Surrogate-model predictions (not calculations).

ML-r²SCAN gives Rh5As3 (space group P63/mcm) a shear modulus μ of 46.0 GPa.

ML-r²SCAN gives orthorhombic MnBe2Sc4 (space group Cmcm, No. 63) a shear modulus μ of 44.2 GPa.

ML-r²SCAN predicts that rhombohedral Ta42Fe7HgMo21Au7 (space group R-3m, No. 166) has a shear modulus μ of 94 GPa.

ML-r2SCAN+rVV10 predicts that K2AgTaS4 (space group Fddd) has a shear modulus μ of 9.1 GPa.